Estimates, from a fitted model

Columns: ML-estimated fundamental band gap [electron volts]; ML-estimated static relative permittivity
Co0.98Cr0.02O (cobalt chromium oxide) = 2.91, 15
Er(GaS2)3 = 2.82, 12
TeOF4 = 4.98, 4.7
Cs0.25Li0.75GdP2O7 (space group P21/c) = 6.68, 8
LiGa(SiTe3)2 = 1.16, 12
Li5Ga0.8Al0.2Se4 (lithium gallium aluminum selenide) = 3.22, 9
Ag2ZnGeSe4 = 1.61, 10
CuGa0.01In0.99Te2 (copper gallium indium telluride) = 0.98, 12